Surrogate-model predictions

According to ML-estimated r2SCAN+rVV10, the Pt(111)/Bi(01-12) interface has a W_sep of 2.42 J/m2.
At the ML-estimated r2SCAN+rVV10 level, I4/mmm Sr4As2O(001) on Fm-3m CaSe(100) shows a W_sep of 0.41 J/m2.
At the ML-estimated r2SCAN+rVV10 level, Fm-3m Cu(110) on I4/mcm Mo5Si3(110) shows a W_sep of 4.08 J/m2.
At the ML-estimated r2SCAN+rVV10 level, the SrZn2As2(0001)/CdSnAs2(110) interface shows a W_sep of 0.64 J/m2.
At the ML-estimated r2SCAN+rVV10 level, the InGaAs2(100) [zincblende (110)]/BaMgF4(010) interface shows a W_sep of 0.61 J/m2.
At the ML-estimated r2SCAN+rVV10 level, the NiMnSb(111)/NiSi2(111) interface shows a W_sep of 2.73 J/m2.
According to ML-estimated r2SCAN+rVV10, the Nb4AlC3(0001)/KF(100) interface (remark: this method failed a lab check: work of separation) has a W_sep of 0.39 J/m2.
According to ML-estimated r2SCAN+rVV10, the Ni3B(010)/NiSi2(111) interface has a W_sep of 4.46 J/m2.